Compound; Method; Mass density ρm [g/cm³]
amorphous Si42Mg29Al15La14 oxide; an ML model of a learned potential; 3.27
amorphous Te96Al4 oxynitride with 6% N; an ML model of a learned potential; 4.66
(Al2O3)0.513(La2O3)0.168(SiO2)0.319 glass; an ML model of a learned potential; 3.62
Si0.85Al0.15O1.35N0.38 glass; an ML model of a learned potential; 2.50
Si0.48Ta0.45Y0.07O1.19N0.67 glass; an ML model of a learned potential; 5.36
Si7As20Sb28Te7S38 glass (at.%); an ML model of a learned potential; 4.09
amorphous Si61Ta39 oxynitride with 18% N; an ML model of a learned potential; 4.37
(TeO2)0.694(SrO)0.286(Y2O3)0.02 glass; an ML model of a learned potential; 4.64
amorphous Si67Al33 oxynitride with 9% N; an ML model of a learned potential; 2.46
amorphous Sb18Si14S46Te22; an ML model of a learned potential; 3.67
Mg0.52Si0.48O1.27N0.14 glass; an ML model of a learned potential; 2.71
Ga50Ge43Si7 glass (at.%); an ML model of a learned potential; 4.76